At the ML-r2SCAN+rVV10 level, Tl₈Sb₇Te₈F in Pnma shows a mean electron effective mass of 0.29 m_e. At the ML-r2SCAN+D4 level, Ga(TeO₃)(OH) in P2₁/m shows a shear modulus of 31.4 GPa. According to ML-r2SCAN+U, a neutral vacant molybdenum site in V₅NiMo₂Cl₂O₂₅ in P2₁ (Mo-rich) has a formation energy of 10.08 eV. At the ML-r2SCAN+rVV10 level, amorphous B72W28 oxide (remark: a learned potential made the glass) shows a density of 3.50 g/cm³. At the ML-r2SCAN+rVV10 level, 2L-SnBi₂Te₄ (remark: this method failed a lab check) shows a work of separation of 0.310 J/m². At the ML-r²SCAN level, SrMg₃ in Pmmm shows an estimated band gap of 0.00 eV. At the ML-r2SCAN+rVV10 with HSE06 band edges level, a hexagonal BN (0001)/Cu₂ZnGeS₄ (110) heterostructure shows a valence offset (film less substrate) of -0.73 eV. At the ML-r2SCAN+rVV10 with HSE06 band edges level, a SrHfO₃ (001)/AlAsO₄ (01-12) heterostructure shows a valence offset (film less substrate) of 1.43 eV. At the ML-r²SCAN level, Ta₃V in contact with a-ZrO₂ (remark: a learned potential made the glass; this method failed a lab check) shows an effective work function of 3.92 eV. At the ML-r2SCAN+rVV10 level, the (011) surface of C14H10O4 in P2/c shows an ionization energy of 5.71 eV. At the ML-r2SCAN+rVV10 level, TiCoSb (100) covered by Ti₄O₅ (001), coincidence cell 2 (remark: this method failed a lab check) shows a work of separation of 2.21 J/m². According to ML-r2SCAN+U+rVV10, Ba8Ni7SnF32 in P1 has a shear modulus of 27.8 GPa.